Surrogate-model predictions

Pnma SrRuO3(100) on P6/mmm TiB2(0001) by ML-predicted r²SCAN+rVV10 -> work of separation W_sep 4.17 J m-2
film of HfTe5 (010) [Cmcm] on Ir (110) [Fm-3m] by ML-predicted r²SCAN+rVV10 -> work of separation W_sep 1.89 J m-2
film of RbSmSe2 (0001) [R-3m] on AlSb (111)B [F-43m] by ML-predicted r²SCAN+rVV10 -> work of separation W_sep 0.4 J m-2
film of HoHg (100) [Pm-3m] on NdSb (100) [Fm-3m] by ML-predicted r²SCAN+rVV10 -> work of separation W_sep 1.75 J m-2
film of YbHg (110) [Pm-3m] on NiMnSb (110) [F-43m] by ML-predicted r²SCAN+rVV10 -> work of separation W_sep 1.98 J m-2
film of CuAl2 (101) [I4/mcm] on TiB (001) [Pnma] by ML-predicted r²SCAN+rVV10 -> work of separation W_sep 3.67 J m-2
film of HoTl (111) [Pm-3m] on Os (0001) [P63/mmc] by ML-predicted r²SCAN+rVV10 -> work of separation W_sep 3.33 J m-2
film of CdAs2 (100) [I4122] on CaGa2As2 (10-14) [R-3m] by ML-predicted r²SCAN+rVV10 -> work of separation W_sep 0.81 J m-2
P63/mmc LaSeF(10-10) on P63/mmc SrAgP(10-10) by ML-predicted r²SCAN+rVV10 -> work of separation W_sep 1.18 J m-2
film of Nb3Te (100) [Pm-3n] on Th (100) [Fm-3m] by ML-predicted r²SCAN+rVV10 -> work of separation W_sep 3.05 J m-2
film of AgCd2GaS4 (100) [Pmn21] on Ag2GeS3 (110) [Cmc21] by ML-predicted r²SCAN+rVV10 -> work of separation W_sep 1.02 J m-2
Ca(111) on Si3N4(10−10) (α-silicon nitride structure) by ML-predicted r²SCAN+rVV10 (remark: this method failed its lab check) -> work of separation W_sep 2.81 J m-2